Machine-learning estimates for real and hypothetical materials:

- YAgAu2Te (P4/mmm): ML-r2SCAN Debye temperature θD 164 K
- Mo2Ni5Pt2 (C2/m): ML-r2SCAN ⟨ε2^inter⟩ (800–2500 nm) 70
- Ca3Pd6Cu2 (P-6m2): ML-r2SCAN reflectivity (550 nm) 52 %
- HfZn9Ag6Au8 (C2/m): ML-r2SCAN reflection dip wavelength λ_dip 486 nm